Calculated results with some random noise added

Task: estimate the approximate HSE06 result for Fe on Ga's site next to a vacancy of Ga in hexagonal GaN.
Answer: complex binding energy, Fe_Ga(0) + v_Ga(+1) → Fe_Ga–v_Ga(+1) 0.06 eV

Task: estimate the approximate HSE06 result for one C atom in place of a host N atom immediately neighbouring a single Ga atom replacing Al in wurtzite AlN.
Answer: pair binding energy at total charge +1 0.33 eV